ML estimates for possibly hypothetical materials

Formula  Space group  System  Functional  Result
hexagonal HfSi3Se5S6  P6mm  interchange of one Hf atom and one Se atom, charge: 0  ML-r2SCAN+rVV10  antisite pair formation energy (nearby sites) 4.36 eV
orthorhombic Ni4PdCoSr2  Amm2  -  ML-r2SCAN  modulus of rigidity 34.3 GPa